Surrogate-model predictions

Crystal; Method; Remark; Work of separation [J/m²]
cubic RuAl(110) grown on tetragonal CaO₂(001); ML-predicted r2SCAN+rVV10; this method failed a lab check: work of separation; 5.6
tetragonal W₅Si₃(100) grown on cubic MgAg(100); ML-predicted r2SCAN+rVV10; -; 2.2
cubic TiIr₃(100) grown on defect chalcopyrite ZnAl₂Se₄(100); ML-predicted r2SCAN+rVV10; this method failed a lab check: work of separation; 2.3
cubic LaH₂(110) grown on cubic Ca₃SnO(110); ML-predicted r2SCAN+rVV10; this method failed a lab check: work of separation; 1.3
P63/mmc Ru(0001) on F-43m InP(110); ML-predicted r2SCAN+rVV10; this method failed a lab check: work of separation; 2.9
P213 CoSi(110) on Pnnm PtO2(100); ML-predicted r2SCAN+rVV10; this method failed a lab check: work of separation; 3.9
bcc Ta(100) grown on TaN(11-20) [P-62m]; ML-predicted r2SCAN+rVV10; -; 4.1
Mg(0001) on La2SiO5(−101) (X1 oxyorthosilicate structure); ML-predicted r2SCAN+rVV10; this method failed a lab check: a work of adhesion's change between two substrates; 0.8
Ca(001)–Ta-terminated tungsten carbide-structured TaN(10−11) interface; ML-predicted r2SCAN+rVV10; this method has passed no lab check, and failed one on pairs that react; 2.4
Pm-3m HoHg(100) on C2/m TaSb2(10-1); ML-predicted r2SCAN+rVV10; -; 2.4
P4/nmm TaMoN(001) on Imm2 Cu2GeTe3(101); ML-predicted r2SCAN+rVV10; -; 1.2
cubic NiAl(110) grown on trigonal ThCu₂P₂(10-11); ML-predicted r2SCAN+rVV10; this method failed a lab check: work of separation; 1.7
TiSi₂(010) [Cmcm] grown on antifluorite K₂S(110); ML-predicted r2SCAN+rVV10; this method failed a lab check: work of separation; 0.7
orthorhombic Pd₃S(111) grown on cubic LaS(100); ML-predicted r2SCAN+rVV10; -; 2.4
orthorhombic TiGe₂(010) grown on tetragonal ZrO₂(001); ML-predicted r2SCAN+rVV10; this method failed a lab check: work of separation; 1.3
Pm-3m Cu3Au(111) on Pm-3m TiRe(111); ML-predicted r2SCAN+rVV10; -; 3.8
CoAl(110)–AlF₃(10−10) interface; ML-predicted r2SCAN+rVV10; this method failed a lab check: a work of adhesion's change between two substrates; 0.3
cubic Co₂MnSi(110) grown on orthorhombic Y₃Ge₅(011); ML-predicted r2SCAN+rVV10; -; 2.6
tetragonal CrO₂(100) grown on monoclinic Co₂Al₉(001); ML-predicted r2SCAN+rVV10; -; 2.9
Cmcm Zr3AlN(021) on P4/mmm TaRu(110); ML-predicted r2SCAN+rVV10; -; 4.4
tetragonal TiAlN₂(001) [rock salt (100)] grown on trigonal SrMg₂Sb₂(0001); ML-predicted r2SCAN+rVV10; this method failed a lab check: work of separation; 1.1
orthorhombic Sr₂Si(001) grown on orthorhombic perovskite NaMgF₃(010); ML-predicted r2SCAN+rVV10; -; 0.6
P42/mnm MoO2(001) on P4/nmm LiOH(001); ML-predicted r2SCAN+rVV10; this method failed a lab check: work of separation; 1.6
C15 YNi₂(100) grown on orthorhombic Si₂N₂O(110); ML-predicted r2SCAN+rVV10; this method failed a lab check: work of separation; 3.7
hexagonal AuSn(10-10) grown on hexagonal Sr(10-10); ML-predicted r2SCAN+rVV10; -; 1.9
cubic Mo₃Si(110) grown on orthorhombic RuGa₂(111); ML-predicted r2SCAN+rVV10; this method failed a lab check: work of separation; 4
rhombohedral PrAlO₃(0001) grown on orthorhombic LaGaO₃(110); ML-predicted r2SCAN+rVV10; -; 2.9
hexagonal YCu₅(11-21) grown on hexagonal Co(10-10); ML-predicted r2SCAN+rVV10; -; 3.3
rock-salt TbTe(100) grown on cubic LaPt₂(100); ML-predicted r2SCAN+rVV10; -; 1.6
CsCl-type ThTe(110) grown on rock-salt NaI(100); ML-predicted r2SCAN+rVV10; this method failed a lab check: work of separation; 0.4
rhombohedral LaCuO₃(01-12) grown on hexagonal Zr₅Ge₃(10-10); ML-predicted r2SCAN+rVV10; -; 7.2
Fm-3m TiN(100) on Fm-3m LiI(100); ML-predicted r2SCAN+rVV10; this method failed a lab check: work of separation; 0.5